Approximate values from a learned model for real and hypothetical materials (not simulated directly)

| Compound | Theory | Result |
|---|---|---|
| double perovskite tricalcium tungstate (001)/cubic germanium telluride (110) heterostructure | ML-r²SCAN+rVV10 with HSE06 band edges | valence band discontinuity ΔEv (positive if higher in Ca3WO6) -4.00 eV |
| cubic sodium fluoride (100)/trigonal lanthanum oxysulfide (01-11) heterostructure | ML-r²SCAN+rVV10 with HSE06 band edges | valence band discontinuity ΔEv (positive if higher in NaF) -3.75 eV |
| cubic cadmium sulfide (100)/tetragonal thorium oxyselenide (001) heterostructure | ML-r²SCAN+rVV10 with HSE06 band edges | valence band discontinuity ΔEv (positive if higher in CdS) 0.00 eV |
| cubic magnesium germanide (110)/orthorhombic barium titanate (010) heterostructure | ML-r²SCAN+rVV10 with HSE06 band edges | valence band discontinuity ΔEv (positive if higher in Mg2Ge) 3.43 eV |